compound	functional	interface energy [J/m^2]
VSn<sub>2</sub> contact on CdSe(0001)	ML-r²SCAN	0.4
NiGa contact on 6H-SiC(000-1)	ML-r²SCAN	1.6
TiAl<sub>2</sub> contact on Si(111), with interfacial Ag	ML-r²SCAN	1.1
ScPd<sub>3</sub> contact on AlSb(110)	ML-r²SCAN	0.1